Predictions of a model fitted to DFT for real and hypothetical materials (not first-principles results)

Q: What does ML-r2SCAN give for amorphous Ir42W40Mg18 (remark: a learned potential made the glass)?
A: The ΔE_f is 0.0 eV per atom.

Q: What does ML-r2SCAN give for Zr3Ti14Si6 in P4/mmm, no. 123?
A: The formation energy from the elements is -0.5 eV per atom.